A fitted model's guesses (not simulated directly)

With ML-r²SCAN, we obtain for Sc₄Se₃SCl₄ in P2/c, No. 13 a shear modulus of 13.5 GPa.
Calculations on Sb₃Pb/a-SiO₂ with ML-r²SCAN (remark: a learned potential made the glass) yield a unrelaxed work of separation of 0.07 J/m².
With ML-r2SCAN+rVV10, we obtain for 1L germanium monosulfide on a cobalt disilicide (111) electrode a unrelaxed work of separation of 1.18 J/m².
Calculations on the (101) surface of ScInO3 in Pnma (from the bulk band edges) with ML-HSE06 yield an ionization potential of 6.93 eV.
With an ML model of a dielectric-dependent hybrid + spin-orbit coupling, we obtain for the strontium zirconate–yttrium scandate heterointerface, (001) orientation, at the in-plane lattice constant of SrTiO₃ (remark: this method failed a lab check) a hole barrier from the first layer into the second of -0.53 eV.
Calculations on the (001) facet of CeHf₂N₄ in Pnma, No. 62 with ML-r²SCAN yield an ionization potential of 4.52 eV.
Calculations on GaSnS3 in R-3 with ML-r2SCAN, without spin-orbit coupling, averaged at 300 K, over all directions yield a mean hole mass of 0.88 mₑ.
Calculations on Bi₂Ni₂S₅ in P1̄, No. 2 with ML-HSE06 yield a predicted band gap of 1.32 eV.
Calculations on BaRaAl₂Ge₂F₂ in C2, No. 5 with ML-r2SCAN+rVV10 yield a shear modulus of 29.0 GPa.
Calculations on Y2Sc9Cr6Co2Si13 in Cmcm with ML-PBEsol yield an energy of formation of -0.67 eV per atom.
With ML-r²SCAN, we obtain for the (100) facet of Ru₂Ge₅ in C2/c, No. 15 an adsorption energy of S by r2SCAN of -0.71 eV.
With ML-r²SCAN, we obtain for Ti6NbMn2 in C2/m an energy of formation of 0.00 eV per atom.